Crystal & Symmetry & Case & Functional & Result \\
\hline
Y$_4$Ho$_4$MnCo$_2$Rh & Pmmm & - & ML-DFT (r2SCAN) & direction-averaged coefficient of linear thermal expansion (CLTE) at 300 K 10.5 ×10⁻⁶ K⁻¹ \\
PtNbSi & F-43m & (210) surface & an ML model of the study of adsorption in HSE06+D4 (starting from r2SCAN's structures) & ΔE_O* (HSE06+D4) -1.67 eV \\